Properties predicted by machine learning (not first-principles results)

1. Gd3MnNdS7 (space group No. 173): ML-r2SCAN and HSE06 square of the largest thickness-shear coupling factor k 4.0 %
2. Ca4Se2Ge (space group No. 122): ML-r2SCAN+rVV10 and r2SCAN square of the largest thickness-shear coupling factor k 2.4 %
3. CdZnTeSe (space group No. 160): ML-r2SCAN+rVV10 and r2SCAN square of the largest thickness-shear coupling factor k 0.2 %
4. Zr2O2F3 (space group Cc): ML-r2SCAN+U and HSE06 square of the largest thickness-shear coupling factor k 2.5 %
5. BaPbSiO4 (space group No. 19): ML-DFT (r2SCAN) square of the largest thickness-shear coupling factor k 0.7 %
6. MgBe2SnSe4 (space group I-42m): ML-r2SCAN+rVV10 and r2SCAN square of the largest thickness-shear coupling factor k 2.9 %
7. CaHfN2 (space group No. 122): ML-DFT (r2SCAN) square of the largest thickness-shear coupling factor k 37.9 %
8. Hg2MgZnS4 (space group No. 121): ML-DFT (r2SCAN) square of the largest thickness-shear coupling factor k 7.3 %
9. AcAuAsH (space group P3m1): ML-DFT (r2SCAN) square of the largest thickness-shear coupling factor k 1.6 %
10. GaSb2As4P2 (space group No. 96): ML-DFT (r2SCAN) square of the largest thickness-shear coupling factor k 0.2 %
11. Ba3Pb2(CO3)3Cl (space group No. 20): ML-DFT (r2SCAN) square of the largest thickness-shear coupling factor k 0.4 %
12. LiZn(SeO3)(OH) (space group No. 31): ML-DFT (r2SCAN) square of the largest thickness-shear coupling factor k 4.4 %